Rough figures, taken from calculations and perturbed at random

zircon-type ZrSiO4, migration of the boron interstitial, q=+3; approximate HSE06 hybrid DFT; migration energy barrier along the [0 0 1] direction: 0.94 eV
zinc-blende SiGe (F-43m), Si vacancy, an ordered alloy; approximate HSE06 hybrid DFT (remark: at or just beyond a band edge in HSE06); (1+/2+) thermodynamic transition level above the valence band edge: 0.42 eV
zinc-blende CdTe, nearest-neighbor V_Cd–H_i pair; approximate HSE06 hybrid DFT; binding energy (energy cost of separating the pair) for (V_Cd–H_i)^{1-} from V_Cd^{2-} + H_i^{1+}: 1.66 eV
wurtzite ZnO, migration of the potassium interstitial, q=+1; approximate r2SCAN meta-GGA; 2D migration barrier in the (0 0 1) plane: 0.19 eV
zinc-blende BAs, migration of the potassium interstitial, q=+1; approximate HSE06 hybrid DFT; E_mig for 3D diffusion: 1.7 eV
α-Al2O3, nearest-neighbor Hf_Al–H_i pair; approximate HSE06 hybrid DFT; binding energy (energy cost of separating the pair) for (Hf_Al–H_i)^{2+} from Hf_Al^{1+} + H_i^{1+}: -0.17 eV
4H-SiC (P63mc, no. 186), nearest-neighbor Be_Si–F_i pair; approximate HSE06 hybrid DFT (remark: the host may rearrange around Be_Si–F_i(+1); Be_Si–F_i can rearrange into a lower defect); (0/1+) thermodynamic transition level above the valence band edge: 0.37 eV
hexagonal GaN, nearest-neighbor O_N–V_Ga pair; approximate HSE06 hybrid DFT; (0/1+) thermodynamic transition level above the valence band edge: 0.8 eV
diamond cubic Si, nearest-neighbor Au_Si–Te_Si pair; approximate HSE06 hybrid DFT; binding energy (energy cost of separating the pair) for (Au_Si–Te_Si)^{0} from Au_Si^{1-} + Te_Si^{1+}: 1.87 eV
HfZrO4 (Pc), C on O's site next to Y on Hf's site, an ordered alloy; approximate HSE06 hybrid DFT (remark: the host may rearrange around C_O–Y_Hf(+5); C_O–Y_Hf(+5) may not be converged; the host may rearrange around C_O–Y_Hf(+3)); (3+/5+) thermodynamic transition level above the valence band edge: 2.2 eV
baddeleyite-type HfO2, nearest-neighbor S_O–F_i pair; approximate HSE06 hybrid DFT (remark: S_O–F_i can rearrange into a lower defect; F_i can rearrange into a lower defect); binding energy (energy cost of separating the pair) for (S_O–F_i)^{1+} from S_O^{2+} + F_i^{1-}: 2.04 eV
β-Si3N4, nearest-neighbor B_Si–O_N pair; approximate HSE06 hybrid DFT; (2-/0) thermodynamic transition level above the valence band edge: 5.42 eV
cubic Sc2O3 (Ia-3, no. 206), nearest-neighbor F_O–N_O pair; approximate HSE06 hybrid DFT; binding energy (energy cost of separating the pair) for (F_O–N_O)^{1-} from F_O^{0} + N_O^{1-}: 0.03 eV
C-type Y2O3, nearest-neighbor Al_Y–Ca_Y pair; approximate HSE06 hybrid DFT; binding energy (energy cost of separating the pair) for E_F at midgap: 0.19 eV
m-ZrO2, nearest-neighbor N_O–Si_Zr pair; approximate HSE06 hybrid DFT; binding energy (energy cost of separating the pair) for neutral defects: 0.31 eV
rock-salt MgO, nearest-neighbor Al_Mg–B_Mg pair; approximate HSE06 hybrid DFT (remark: Al_Mg–B_Mg(-1) has rearranged away from the named sites; Al_Mg–B_Mg can rearrange into a lower defect); (1-/1+) thermodynamic transition level above the valence band edge: 5.9 eV
fluorite CaF2, nearest-neighbor Na_Ca–H_i pair; approximate HSE06 hybrid DFT; binding energy (energy cost of separating the pair) for (Na_Ca–H_i)^{2-} from Na_Ca^{1-} + H_i^{1-}: -0.73 eV
w-AlN, nearest-neighbor O_N–V_Al pair; approximate HSE06 hybrid DFT; (0/1+) thermodynamic transition level below the conduction band edge: 4.53 eV
zinc-blende GaP, vacancy-assisted diffusion of substitutional germanium on gallium sites, q=-2; approximate HSE06 hybrid DFT; E_mig for 3D diffusion: 2.47 eV
zinc-blende InP (F-43m, no. 216), nearest-neighbor O_P–H_i pair; approximate HSE06 hybrid DFT (remark: O_P–H_i(0) has rearranged away from the named sites); (0/2+) thermodynamic transition level above the valence band edge: 1.05 eV
bixbyite In2O3, vacancy-assisted diffusion of substitutional tin on indium sites, q=-2; approximate r2SCAN meta-GGA; E_mig for 3D diffusion: 2.6 eV
zinc-blende GaSb, point defect Ga_Sb; approximate HSE06 hybrid DFT (remark: Ga_Sb(0) may not be converged; Ga_Sb(-1) may not be converged); (1-/0) thermodynamic transition level below the conduction band edge: 0.84 eV
α-quartz GeO2 (P3121), P on Ge's site next to a vacancy of Ge; approximate HSE06 hybrid DFT (remark: P_Ge–v_Ge can rearrange into a lower defect; v_Ge can rearrange into a lower defect); binding energy (energy cost of separating the pair) for (P_Ge–V_Ge)^{1-} from P_Ge^{1+} + V_Ge^{2-}: 1.77 eV